| formula | space group | theory | result |
|---|---|---|---|
| Zr(SiO3)2 | #4 | ML-DFT-r2SCAN | density ρ 3.31 g/cm3 |
| SrMnSeS | #65 | ML-DFT-HSE06 | estimated band gap including spin-orbit coupling 2.75 eV |
| U2Zn3Co4Ge | #139 | ML-DFT-r2SCAN | Drude plasma energy (maximum over directions) 2.85 eV |
| ScYN2 | #10 | ML-DFT-r2SCAN | V/N 13.5 Å^3/atom |
| Sc4PdAsS2 | P2/m | ML-DFT-r2SCAN | ε_2^inter(1 eV) 20.0 |
| Fm-3m CaF2(110) on P21/c ZrO2(111) | - | ML-r²SCAN+rVV10 | minimum interfacial distance 2.15 Å |
| Ho3P4 | #63 | ML-DFT-r2SCAN | reflectivity at 633 nm 41.5 % |
| Ca2Ag3Ga4 | #69 | ML-DFT-r2SCAN | density ρ 6.38 g/cm3 |
| PdTe2O7 | #14 | ML-DFT-HSE06 | normal-incidence reflectivity from ε_∞ 0.156 |
| MgIn | P4/mmm | ML-r²SCAN+rVV10 | net magnetic moment μ 0.000 μB per atom |
| Co2YSi | Fm-3m | ML-DFT-r2SCAN | ε_2^inter(2 eV) 17.8 |
| Y2Ni4GaBi3 | #115 | ML-DFT-r2SCAN | mean imaginary part of the interband dielectric function from 800 to 2500 nm 28.0 |